According to ML-r2SCAN meta-GGA, Sr2YF7 (P21/c) (at 300 K) has a lattice thermal conductivity of 1.86 W/(m K). At the ML-r2SCAN+rVV10 shifted to the HSE06 gap level, monoclinic Cs$_{3}$Pb$_{2}$NpS$_{6}$ (C2/m) shows a direct absorption at 589 nm of 5.7 per μm. At the ML-r2SCAN meta-GGA level, hexagonal ScNi$_{2}$Hf (P6$_{3}$/mmc) shows a resistivity times mean free path along worst axis of 15.5 ×10⁻¹⁶ Ω m². According to ML-r2SCAN meta-GGA, orthorhombic Sr$_{2}$ScGaO$_{5}$ (Imma) (at a temperature of 300 K) has a lattice thermal conductivity (c) of 3.07 W/(m K). According to ML-r2SCAN meta-GGA, rhombohedral Co$_{3}$Y$_{2}$ (R$\bar{3}$m) has a transverse sound speed of 2.29 km/s. At the ML-r2SCAN meta-GGA level, Sr4DyO(AlO3)3 (Cm) shows an electron polaron mass of 0.83 m_e. According to ML-HSE06 + spin-orbit coupling, Al0.875Ga0.125As/Ge on InP(001) has a predicted first layer's gap of 1.64 eV. According to ML-r2SCAN+rVV10 shifted to the HSE06 gap, CaCd7Te16 (R-3) has a birefringence at long wavelengths of 0.154. At the ML-r2SCAN+rVV10 level, Cs2AuI5 (I4mm) (at 300 K) shows a frequency below which heat is carried (90%) of 56.8 cm-1. At the ML-r2SCAN, against HSE06's band edges level, the point defect Au$_{i}$ in tetragonal Li$_{2}$CaSnSe$_{4}$ (I$\bar{4}$2m) shows a defect's deepest level, from the nearer band edge of 0.62 eV. At the ML-r2SCAN+rVV10 level, LuPS4 (P21/c) shows a predicted least direct gap of 2.50 eV. At the ML-r2SCAN+rVV10 level, Au(001) on PdSi(111) (MnP structure) (remark: this method failed a lab check) shows a work of adhesion (at most twice the metal's surface energy) of 2.53 J/m².